These calculated values have been blurred a little, so none is exact

approximate r2SCAN run on SiO2, S(i) in the 0 charge state, α-quartz finished: long-range migration barrier (along [0 0 1]) = 1.01 eV
approximate HSE06 run on m-HfO2, La_Hf-Mg_Hf pair (remark: the host may rearrange around La_Hf–Mg_Hf(0)) finished: charge-neutral pair binding energy = 1.19 eV
approximate HSE06 run on sapphire (Al2O3), N_O-Zr_Al pair finished: binding energy (positive if they attract) (N_O(+1) + Zr_Al(+1) → N_O–Zr_Al(+2)) = -0.03 eV
approximate HSE06 run on 4H-SiC, substitutional Si on the C site paired with a vacant C site at nearest-neighbour distance (remark: Si_C–v_C(-2) can rearrange into a lower defect; Si_C–v_C can rearrange into a lower defect) finished: binding energy (positive if they attract) (Si_C(0) + v_C(-2) → Si_C–v_C(-2)) = 1.21 eV
approximate HSE06 run on beta-Ga2O3, Al_Ga-Ti_Ga complex finished: Fermi-level-dependent binding energy at the host's own trapped hole's level = -0.17 eV